Approximate values from a learned model for known or invented materials:

| compound | functional | remark | E_form [eV/atom] |
|---|---|---|---|
| a-Se0.48Ge0.32Te0.2 | ML-r²SCAN+rVV10 | a learned potential made the glass | -0.12 |
| amorphous Hf45La41Lu14 oxide | ML-r²SCAN+rVV10 | a learned potential made the glass | -3.77 |
| amorphous gallium hafnium oxynitride (Ga0.77Hf0.23O0.677N0.625) | ML-r²SCAN+rVV10 | a learned potential made the glass | -1.65 |
| a-Ge0.39Te0.24Se0.22Zn0.15 | ML-r²SCAN+rVV10 | a learned potential made the glass | -0.12 |
| amorphous hafnium lanthanum aluminum oxynitride (Hf0.53La0.4Al0.07O1.442N0.215) | ML-r²SCAN+rVV10 | a learned potential made the glass | -3.44 |
| La0.38Si0.34Ti0.22Ta0.06 amorphous alloy | ML-r2SCAN | a learned potential made the glass | -0.37 |
| a-Se0.83P0.17 | ML-r²SCAN+rVV10 | a learned potential made the glass | 0.06 |
| As0.39Mg0.21In0.21Ti0.19 amorphous alloy | ML-r²SCAN+rVV10 | a learned potential made the glass | -0.39 |
| a-GeZrOx (Ge:Zr = 60:40) | ML-r²SCAN+rVV10 | a learned potential made the glass | -2.47 |
| amorphous Mo51Ni28B14Ga7 | ML-r2SCAN | a learned potential made the glass | 0.04 |
| glassy La<sub>17</sub>B<sub>23</sub>N<sub>26</sub>H<sub>34</sub> (1.552 g/cm3) | ML-r²SCAN+rVV10 | a learned potential made the glass | -1.04 |
| amorphous Fe35Ni45Co20 | ML-r2SCAN | a learned potential made the glass | 0.04 |
| a-GeTeSnOx (Ge:Te:Sn = 40:32:28) | ML-r²SCAN+rVV10 | a learned potential made the glass | -1.53 |
| a-Sn0.76Lu0.24Ox | ML-r²SCAN+rVV10 | a learned potential made the glass | -2.17 |
| amorphous N81P19 | ML-r2SCAN | a learned potential made the glass | -0.39 |
| amorphous Ta61O16Si14Al9 oxide | ML-r²SCAN+rVV10 | a learned potential made the glass | -3.00 |
| a-Si0.92Ba0.08Ox | ML-r²SCAN+rVV10 | a learned potential made the glass | -3.00 |
| amorphous Sn41Ti38In21 oxide | ML-r²SCAN+rVV10 | a learned potential made the glass | -2.38 |
| amorphous indium gallium zinc oxide (Ga/(In+Ga+Zn) = 0.23, Zn/(In+Ga+Zn) = 0.19) | ML-r²SCAN+rVV10 | a learned potential made the glass | -1.79 |
| a-TiHfSiOx (Ti:Hf:Si = 56:32:12) | ML-r²SCAN+rVV10 | a learned potential made the glass | -3.39 |
| amorphous Te43Al33Si24 oxide | ML-r²SCAN+rVV10 | a learned potential made the glass | -2.17 |
| a-Hf0.8Ti0.12Ta0.08Ox | ML-r²SCAN+rVV10 | a learned potential made the glass | -3.63 |
| amorphous Pb38Mg38Zr13N11 | ML-r2SCAN | a learned potential made the glass | -0.23 |
| a-SiNH (atomic ratio Si:N:H = 59:29:12, mass density 2.895 g cm⁻³) | ML-r²SCAN+rVV10 | a learned potential made the glass | -0.33 |
| a-Se0.83Ga0.09Zn0.08 | ML-r²SCAN+rVV10 | a learned potential made the glass | -0.16 |
| amorphous Sb54Ta46 oxide | ML-r²SCAN+rVV10 | a learned potential made the glass | -2.19 |
| amorphous aluminum hafnium silicon oxynitride (Al0.52Hf0.31Si0.17O1.376N0.243) | ML-r²SCAN+rVV10 | a learned potential made the glass | -3.00 |
| Co0.6B0.37Nb0.03 amorphous alloy | ML-r2SCAN | a learned potential made the glass | -0.06 |
| amorphous Ti90Cu10 oxide | ML-r²SCAN+rVV10 | a learned potential made the glass | -3.15 |
| amorphous Si54B19Al15Ca12 oxide | ML-r²SCAN+rVV10 | a learned potential made the glass | -2.98 |
| a-Te0.64Ga0.17As0.12Ge0.07 | ML-r²SCAN+rVV10 | a learned potential made the glass | -0.07 |
| a-In0.69Si0.31Ox | ML-r²SCAN+rVV10 | a learned potential made the glass | -2.18 |